Estimated by a model fitted to DFT

Within surrogate r²SCAN+rVV10, Fm-3m ScAs(100) on F-43m ZnS(110) (remark: this method failed a lab check: work of separation) is found to have a work of separation of 0.4 J/m².
Within surrogate r²SCAN+rVV10, Pm-3m SrMg(111) on Pmmn Cu3Al(100) is found to have a work of separation of 1.96 J/m².